ML-r²SCAN predicts that the (110) facet of CaBe₃O₄ (space group Pmn2₁) (from the bulk band edges) has an E_vac − E_VBM of 5.4 eV.

ML-HSE gives the (130) facet of KYW₂O₈ (space group Cmc2₁) (from the bulk band edges) an E_vac − E_VBM of 8.1 eV.

ML-r2SCAN+U gives the (11-1) surface of Mn4GaPO11 (space group C2/c) (from the bulk band edges) an E_vac − E_VBM of 6.7 eV.

ML-HSE gives the (011̄3) facet of TlCdCl₃ (space group P3̄m1) (from the bulk band edges) an E_vac − E_VBM of 7.4 eV.

ML-r²SCAN predicts that the (101) facet of K₃CoN₄ (space group Pnma) (from the bulk band edges) has an E_vac − E_VBM of 2.5 eV.

ML-HSE predicts that the (101) facet of Zn₄HgS₅ (space group P4̄) (from the bulk band edges) has an E_vac − E_VBM of 6.6 eV.

ML-r2SCAN+rVV10 gives the (110) facet of SO₃ (space group Pnma) (from the bulk band edges) an E_vac − E_VBM of 9.9 eV.

ML-HSE predicts that the (31-4) surface of Sr6Er3LuO12 (space group Cc) (from the bulk band edges) (remark: 4f levels left out) has an E_vac − E_VBM of 5.0 eV.